Machine-learning estimates, not calculations

formula & symmetry & case & functional & result \\
\hline
SiC & P63mc & interstitial Cd atoms in the 0 charge state, 4H & estimated r2SCAN & activation energy for migration 0.88 eV \\
β-Ga2O3 & - & vacancy-mediated Ni_Ga (V_Ga partner) in charge state -2 & estimated r2SCAN & diffusion barrier 2.31 eV \\
hcp Ti & - & Mn substituting Ti and migrating via a Ti vacancy & ML-r2SCAN & migration barrier 0.7 eV \\
YF3 & - & diffusing Be interstitials in the +2 charge state, orthorhombic & ML-estimated r2SCAN & rate-limiting migration barrier 0.86 eV \\
HfO2 & - & Br_int in charge state +3, polar orthorhombic & ML-estimated HSE06 & long-range migration barrier 1.62 eV \\
zinc-blende ZnTe & - & P_i(+3) & ML-estimated r2SCAN & long-range migration barrier 0.91 eV \\
GaP & F-43m & Si atom at an interstitial site, q = +2, zinc-blende & estimated r2SCAN & kinetic barrier to long-range diffusion 1.19 eV \\
InGaZnO4 & P2/m & interstitially diffusing As in the +5 charge state, ordered crystalline & ML-estimated r2SCAN & rate-limiting migration barrier 2.04 eV \\
silicon & - & Ni on the Si site paired with a Si vacancy in charge state +1 & ML-predicted HSE06 & migration barrier 1.19 eV \\
CdTe & F-43m & N migration by the vacancy mechanism, zinc-blende, on Te's site, paired with a vacancy of Te, charge +3 & surrogate HSE06 & energy barrier for diffusion (excluding formation) 1.32 eV \\
GeO2 & P42/mnm & Cr_i with charge +3, rutile & estimated HSE06 & migration barrier 1.61 eV \\
SnO & P4/nmm & W migration by the interstitial mechanism, tetragonal, charge +2 & ML-estimated r2SCAN & migration energy 1.2 eV \\
LiTaO3 & - & -1 state of interstitially diffusing As, rhombohedral & ML-HSE06 & activation energy for migration 0.69 eV \\
Cu2O & Pn-3m & interstitial Co diffusion, cuprite, charge +1 & ML-predicted r2SCAN & long-range migration barrier 0.62 eV \\
LaAlO3 & R-3c & Br in interstitial configuration in charge state +1, rhombohedral & ML-r2SCAN & rate-limiting migration barrier 1.46 eV \\
GaN & P63mc & interstitial As with charge +5, wurtzite & ML-estimated HSE06 & migration enthalpy 2.21 eV \\
Y3Al5O12 & Ia-3d & Ta_int, q = +5, garnet & ML-estimated r2SCAN & hopping barrier for long-range diffusion 1.86 eV \\
Si3N4 & - & diffusing Zn interstitials [0], β-phase & ML-estimated r2SCAN & activation energy for migration 0.14 eV \\